About these data: all values are estimated by a machine-learned model of the named method and are neither calculated nor measured. Some random noise has been added.

[surrogate r2SCAN+rVV10] The work of separation (relaxed, with the impurity staying on whichever surface gives the lower energy) for the Cr(110)/Y₂O₃(110) interface after the addition of O at an areal density of 5.1 nm^-2 (remark: this method failed a lab check: a work of adhesion's change between two substrates) is about 1.23 J/m^2.
According to surrogate r2SCAN, the work of separation for Nb(110) deposited over 1/4 ML of B on TiAl-terminated Ti₃AlC(111) (remark: not checked against measurements) equals about 4.4 J/m^2.
The surrogate HSE06 value of the E_bind (> 0 is attractive) for neutral pair from neutral constituents for Ga on In's site next to Pt on In's site in bixbyite In2O3 (Ia-3) is -0.58 eV.
For interstitial carbon next to interstitial manganese (C$_\text{i}$–Mn$_\text{i}$) in cubic yttrium(III) oxide, the binding energy (positive if they attract) (between neutral defects) expected from surrogate HSE06 is 4.56 eV.
Estimated association energy (positive = bound) for neutral defects for Sb on O's site next to interstitial C in wurtzite BeO (P63mc) (surrogate HSE06): 2.02 eV.
Modelling the vacancy–As complex (V_O–As_Ti) in rutile (titanium dioxide) with surrogate HSE06, one finds that the association energy (neutral defects, positive means attraction) is 0.47 eV.
With the surrogate r2SCAN functional, the energy of segregation (dopant at the optimal interface site minus dopant in the semiconductor) for Sn on Si(111) with one Co atom in an interstitial position at the interface (remark: an idealized interface) works out to -1.3 eV.
For a system consisting of the complex formed when a single Cr interstitial joins a vacancy decorated with two Ge on adjacent substitutional sites in silicon, the surrogate HSE06 attachment energy (one extra neutral interstitial joining a neutral cluster, positive if bound) is 3.2 eV.
The solute segregation energy (energy with the dopant at its preferred interface site less that with it in the semiconductor) that surrogate r2SCAN assigns to the N interstitial at the boundary between Si(001) and a film of Pt₃Sn (remark: an idealized interface) is -2.2 eV.
The surrogate HSE06 data give the binding energy (positive if they attract) (between neutral defects) for the (Ag$_{Sr}$ + N$_{i}$) complex in tetragonal SrTiO$_3$ (I4/mcm, No. 140) as about 0.8 eV.
Using surrogate r2SCAN, we find that the minimum segregation energy (interface minus semiconductor interior, at the most favourable site) for an extra Sc atom between lattice sites at the interface that Si(001) forms with a-Tb₂O₃ (remark: an idealized interface; a learned potential made the glass) is -4.1 eV.
The Eb (neutral defects, energy cost of separating the pair) for Nb at a substitutional site next to Y at a substitutional site (Nb_Ge–Y_Ge) in germanium (Ge), according to surrogate HSE06, is 2.8 eV.
Method: surrogate HSE06; property: binding energy (positive if they attract) (between neutral defects); structure: a Cl interstitial adjacent to Mg replacing Ti in rutile (TiO2); value: 1.6 eV.
Estimated interfacial work of separation for the TiN(001)/Ti-terminated TiB₂(0001) boundary decorated with O at a coverage of 0.41 ML (remark: this method has passed no lab check, and failed one on pairs that react) (surrogate r2SCAN+rVV10): 1.5 J/m^2.
We report the surrogate HSE06 binding energy of the complex (neutral pair from neutral constituents, positive = bound) for an oxygen-site vacancy paired with substitutional iron on the titanium site (VO–FeTi) in rutile titania as 2.5 eV.
The binding energy (positive if they attract) (between neutral defects) that surrogate HSE06 assigns to Au on Si's site next to Zr on Si's site in diamond cubic Si (Fd-3m) is 1.3 eV.
Using surrogate r2SCAN+rVV10, we find that the relaxed work of separation (cost per unit area of detaching the film, with the impurity on the more favourable face) for an interface holding 1.7 N atoms per square nanometre between Sn(100) and OsB₂(210) (remark: this method has passed no lab check, and failed one on pairs that react) is 1.8 J/m^2.
Surrogate HSE06 | the hydrogen-scandium pair (H_i–Sc_i) in beta-Si3N4 | binding energy (positive if they attract) (between neutral defects) | 1.7 eV
